Predictions of a model fitted to DFT for known or invented materials (not calculations)

A Cl dopant on a S site in Ba$_{3}$TiS$_{5}$ (I4/mcm, #140) was studied in ML-HSE06 (remark: further charges may be stable), where its (0/1+) defect level below the bottom of the conduction band equals 0.1 eV.